Values estimated by a neural network for real and hypothetical materials (not simulated directly)

When amorphous Cu54B27Pd14Zr5 is calculated with ML-r2SCAN meta-GGA (remark: a learned potential made the glass), the energy of formation is 0.00 eV atom⁻¹.

When Zr0.52Hf0.48O1.85N0.1 glass is calculated with ML-r2SCAN+rVV10 (remark: a learned potential made the glass), the energy of formation is -3.57 eV atom⁻¹.

When amorphous Ti36Ta35Al29 oxide is calculated with ML-r2SCAN+rVV10 (remark: a learned potential made the glass), the energy of formation is -3.16 eV atom⁻¹.

We ran ML-r2SCAN+rVV10 on melt-quenched amorphous Si₂₃.₆Mg₁₅.₇O₅₆.₅N₄.₃ (remark: a learned potential made the glass) and found that its energy of formation is -2.83 eV atom⁻¹.

When Y2O3-GeO2 glass (45 mol% GeO2, balance Y2O3) is calculated with ML-r2SCAN+rVV10 (remark: a learned potential made the glass), the energy of formation is -3.23 eV atom⁻¹.

When Cu71Nb29 glass is calculated with ML-r2SCAN meta-GGA (remark: a learned potential made the glass), the energy of formation is 0.14 eV atom⁻¹.

When amorphous Si61Cu21Zn18 oxide is calculated with ML-r2SCAN+rVV10 (remark: a learned potential made the glass), the energy of formation is -2.51 eV atom⁻¹.

We ran ML-r2SCAN+rVV10 on Te0.53Zr0.47O1.58N0.28 glass (remark: a learned potential made the glass) and found that its energy of formation is -2.14 eV atom⁻¹.

When amorphous Si64Cr25Ta11 oxide is calculated with ML-r2SCAN+rVV10 (remark: a learned potential made the glass), the energy of formation is -2.78 eV atom⁻¹.

We ran ML-r2SCAN meta-GGA on Fe68B22Ta10 glass (remark: a learned potential made the glass) and found that its energy of formation is 0.01 eV atom⁻¹.

When Fe0.7Nb0.2P0.1 glass is calculated with ML-r2SCAN meta-GGA (remark: a learned potential made the glass), the energy of formation is -0.02 eV atom⁻¹.

We ran ML-r2SCAN+rVV10 on Si0.54Al0.42La0.04O1.08N0.46 glass (remark: a learned potential made the glass) and found that its energy of formation is -2.47 eV atom⁻¹.

When amorphous Si54B19H23O4 at 2.374 g/cm³ is calculated with ML-r2SCAN+rVV10 (remark: a learned potential made the glass), the energy of formation is 0.08 eV atom⁻¹.

We ran ML-r2SCAN+rVV10 on Se65Ge31Sn4 glass (remark: a learned potential made the glass) and found that its energy of formation is -0.20 eV atom⁻¹.

When Ta2O5-Sc2O3-TiO2 glass (30.5 mol% TiO2 and 19.5 mol% Sc2O3, balance Ta2O5) is calculated with ML-r2SCAN+rVV10 (remark: a learned potential made the glass), the energy of formation is -3.25 eV atom⁻¹.

We ran ML-r2SCAN+rVV10 on amorphous Zr15Te85 (remark: a learned potential made the glass) and found that its energy of formation is -0.14 eV atom⁻¹.